A fitted model's guesses for real and hypothetical materials (not calculations)

Task: estimate the ML-r2SCAN shifted to the HSE06 gap+SOC result for Tm$_2$Ga$_4$S$_9$ [P-3c1, #165].
Answer: onset of direct absorption at 1 per μm 2.57 eV

Q: What does ML-r²SCAN give for Zr$_3$MoN$_4$ [Pm-3m, #221]?
A: The interband ε2 (1.25 eV) is 23.4.

Q: What does ML-r2SCAN+rVV10 give for BaAg$_2$SiSe$_4$ [I222, #23]?
A: The vibrational free energy (100 K) is 17.5 meV/atom.

Q: What does ML-r2SCAN+rVV10 give for a (001)-oriented surface of Tl$_3$VSe$_4$ [Pnma, #62]?
A: The tensile surface stress averaged over directions is 0.21 N/m.

Task: estimate the ML-r²SCAN result for GeSi3P2 [P1] (at 300 K).
Answer: frequency below which heat is carried (90%) 139 cm-1

Q: What does ML-r²SCAN give for Ge$_2$O [P2$_1$/c, #14]?
A: The density is 4.86 g/cm³.

Task: estimate the ML-r²SCAN result for Li$_4$Co$_2$In$_4$Sn [P4$_2$/mmc, #131].
Answer: lead of parallel spins over the best other order -29 meV per magnetic atom

Task: estimate the ML-r²SCAN result for BaSbTeO$_6$ [P312, #149].
Answer: unscreened plasma energy of free electrons 1.33 eV

Q: What does ML-r²SCAN give for Ag3La3SnSe8 [R-3m]?
A: The Debye temperature is 182 K.

Q: What does ML-r²SCAN give for Rh$_3$BiH [Pm-3m, #221]?
A: The resistivity times mean free path is 12.5 ×10⁻¹⁶ Ω m².

Task: estimate the ML-r2SCAN+rVV10 result for Ac5Bi4S [Fm-3m].
Answer: colour CIELAB (L*) 66.3

Q: What does ML-r²SCAN give for La$_2$AgCu$_4$Ge$_3$ [P-4m2, #115]?
A: The interband ε2 (3 eV) is 11.1.

Task: estimate the ML-r2SCAN+rVV10 result for the interface between K(110) and LiCl(001) (remark: this method failed a lab check).
Answer: work of adhesion (at most twice the metal's surface energy) 0.189 J/m²

Task: estimate the ML-r2SCAN+rVV10 result for amorphous Ta57Ba36Bi7 oxide (remark: a learned potential made the glass).
Answer: mean coordination of the cations 6.39

Q: What does ML-r2SCAN+rVV10 give for Tl$_2$MnCl$_6$ [Fm-3m, #225]?
A: The zero point energy is 27.1 meV/atom.

Q: What does ML-r2SCAN+rVV10 shifted to the HSE06 gap give for BaAs$_2$S$_4$ [Cc, #9]?
A: The onset of direct absorption at 1 per μm is 2.79 eV.

Task: estimate the ML-r²SCAN result for SnGe$_3$Ir$_2$Pt$_6$ [R3m, #160].
Answer: least unscreened plasma energy over polarisations 3.14 eV

Task: estimate the ML-r2SCAN+rVV10 result for GeNF [P-1, #2].
Answer: isochoric specific heat at 298 K 0.512 J/(g K)

Task: estimate the ML-r2SCAN with HSE06 band edges result for a selenium-on-zinc antisite defect in BeZn$_3$Se$_4$ [I-42m, #121] (in the growth environment that most promotes this defect) (remark: further charges may be stable).
Answer: formation energy with Fermi level at valence band top (charge -1) 3.86 eV

Task: estimate the ML-r²SCAN result for In$_4$Sc$_3$Ga [P4/mmm, #123].
Answer: mean sound speed 2.72 km/s

Task: estimate the ML-r2SCAN+SOC result for B$_4$O$_3$N$_2$ [C2/c, #15].
Answer: conduction spin splitting coefficient α 0.0000 eV Å

Q: What does ML-r²SCAN give for YTiNbO$_6$ [P-31c, #163]?
A: The electron mass (along c) is 6.3 m_e.

Q: What does ML-r2SCAN+SOC give for C$_{10}$H$_8$Cl$_4$N$_2$Be [P-1, #2]?
A: The conduction spin splitting is 0.0 meV.

Q: What does ML-r2SCAN+rVV10 shifted to the HSE06 gap give for K6Y4Be3S12 [P1]?
A: The efficiency of an ideal solar cell 0.5 μm thick by direct absorption is 0.6 %.